Estimated by a model fitted to DFT

| formula | method | remark | W_sep [J/m²] |
|---|---|---|---|
| cubic Ba2MgWO6(100) deposited on trigonal TiS2(0001) | ML-predicted r2SCAN+rVV10 | - | 0.6 |
| tetragonal BiOF(001) deposited on rhombohedral LaCuO2(01-12) | ML-predicted r2SCAN+rVV10 | - | 0.78 |
| P63/mmc AuSn(0001) on P-3m1 AgScSe2(0001) | ML-predicted r2SCAN+rVV10 | this method failed a lab check: work of separation | 1.17 |
| F-43m TmNiSb(100) on P-4m2 InGaAs2(100) [zincblende (110)] | ML-predicted r2SCAN+rVV10 | - | 1.52 |
| I4/mmm Ba3In2O6(001) on Fdd2 Sr3P4(100) | ML-predicted r2SCAN+rVV10 | - | 0.58 |
| β′-TaRu(101) deposited on rutile RuO2(110) | ML-predicted r2SCAN+rVV10 | - | 4.65 |
| trigonal Ta2C(0001) deposited on C15 ScNi2(111) | ML-predicted r2SCAN+rVV10 | - | 5.16 |
| cubic DyH2(110) deposited on tetragonal CuMnAs(001) | ML-predicted r2SCAN+rVV10 | - | 2.15 |
| B2 TiTc(110) deposited on tetragonal Sn(100) | ML-predicted r2SCAN+rVV10 | - | 3.29 |
| bcc W(110) deposited on tetragonal BaO2(001) | ML-predicted r2SCAN+rVV10 | this method failed a lab check: work of separation | 4.4 |
| bcc Ta(100) deposited on β-W(100) | ML-predicted r2SCAN+rVV10 | - | 5.53 |
| tetragonal CoPt(001) deposited on tetragonal Sr2TiO4(001) | ML-predicted r2SCAN+rVV10 | this method failed a lab check: work of separation | 0.72 |
| monoclinic CoGe(100) deposited on orthorhombic ZnSb(001) | ML-predicted r2SCAN+rVV10 | this method failed a lab check: work of separation | 1.44 |
| hexagonal TaSi2(0001) deposited on 1T-PtTe2(0001) | ML-predicted r2SCAN+rVV10 | - | 1.22 |
| monoclinic Bi2O3(010) deposited on tetragonal FeF2(101) | ML-predicted r2SCAN+rVV10 | - | 0.74 |
| P63/mmc Ti2InN(0001) on Fm-3m Rh(111) | ML-predicted r2SCAN+rVV10 | - | 6.13 |
| M'-GdTaO4(010) deposited on tetragonal Sm2O2Te(101) | ML-predicted r2SCAN+rVV10 | - | 0.93 |
| rhombohedral SrCN2(01-12) deposited on cubic AlAs(100) | ML-predicted r2SCAN+rVV10 | - | 1.08 |
| P21/c Pt5Se4(001) on Cmcm HfTe5(021) | ML-predicted r2SCAN+rVV10 | - | 0.48 |
| Pt3Sn(111)/MoSi2(101) | ML-predicted r2SCAN+rVV10 | this method has passed no lab check, and failed one on pairs that react | 3.34 |
| orthorhombic Ag3Sn(100) deposited on rhombohedral MoB2(10-14) | ML-predicted r2SCAN+rVV10 | - | 2.19 |
| tetragonal Ca3BN3(110) deposited on monoclinic As2Te3(100) | ML-predicted r2SCAN+rVV10 | - | 0.53 |
| CsCl-type PrCd(111) deposited on CsCl-type TlCl(110) | ML-predicted r2SCAN+rVV10 | this method failed a lab check: work of separation | 1.18 |
| monoclinic Ta2Te3(20-1) deposited on orthorhombic Pb3O4(100) | ML-predicted r2SCAN+rVV10 | this method failed a lab check: work of separation | 0.35 |
| γ′-Cu3Al(100) deposited on orthorhombic Hf3AlN(001) | ML-predicted r2SCAN+rVV10 | - | 3.09 |
| Pm-3m Ti3InN(100) on P4/nmm CaHBr(001) | ML-predicted r2SCAN+rVV10 | this method failed a lab check: work of separation | 0.32 |
| CrB-type TaB(010) deposited on tetragonal Ga2Te5(101) | ML-predicted r2SCAN+rVV10 | this method failed a lab check: work of separation | 3.24 |
| bcc Cs(110) deposited on cubic HfW2(110) | ML-predicted r2SCAN+rVV10 | - | 1 |
| P6/mmm TaB2(0001) on Fd-3m YPt2(110) | ML-predicted r2SCAN+rVV10 | - | 4.49 |
| pyrochlore Gd2Sn2O7(110) deposited on cubic CdSe(110) | ML-predicted r2SCAN+rVV10 | - | 0.53 |
| P63/mmc Tm(10-11) on P63/mmc Tb(0001) | ML-predicted r2SCAN+rVV10 | - | 2.04 |
| P63/mmc Ti2InN(0001) on R-3 La4Ti3O12(0001) | ML-predicted r2SCAN+rVV10 | this method failed a lab check: work of separation | 1.93 |